Machine-learning estimates, not calculations

cubic Rh(110)/cubic Nb3Pt(110)
functional: estimated r2SCAN+rVV10
ideal work of separation (W_sep): 6.5 J/m^2

Pt-ended PtCoO2(0001)–Zr(0001) interface
functional: estimated r2SCAN+rVV10
remark: this method has passed no lab check, and failed one on pairs that react
separation work: 6.9 J/m^2

rhombohedral RbLuSe2(10-14)/tetragonal ZrSiO4(110)
functional: estimated r2SCAN+rVV10
ideal work of separation (W_sep): 0.5 J/m^2

hexagonal Ti3Se4(10-10)/hexagonal Co(10-10)
functional: estimated r2SCAN+rVV10
ideal work of separation (W_sep): 2 J/m^2

hexagonal Ti5Si3(0001)/hexagonal Tc(0001)
functional: estimated r2SCAN+rVV10
ideal work of separation (W_sep): 4.9 J/m^2

cubic SrTl(111)/rhombohedral ZnSnF6(01-12)
functional: estimated r2SCAN+rVV10
remark: this method failed a lab check: work of separation
ideal work of separation (W_sep): 2.8 J/m^2

I41/a SrZnF4(101) on P4/nmm TmOI(001)
functional: estimated r2SCAN+rVV10
ideal work of separation (W_sep): 0.3 J/m^2

cubic Ni(100)/cubic Cs2ZrCl6(111)
functional: estimated r2SCAN+rVV10
remark: this method failed a lab check: work of separation
ideal work of separation (W_sep): 0.5 J/m^2